{"formula": "TbTa10W12Ga4", "sg": "P4/mmm", "xc": "ML-r2SCAN+rVV10", "G-modulus [GPa]": 92}
{"formula": "SrTixGe1−xO3 (x = 0.25)–YGaO3 heterointerface on a (001) SrTiO3 substrate", "xc": "an ML model of a dielectric-dependent hybrid+SOC", "remark": "this method failed a lab check", "conduction-band edge of YGaO3 above that of SrTi0.25Ge0.75O3 [eV]": 1.59}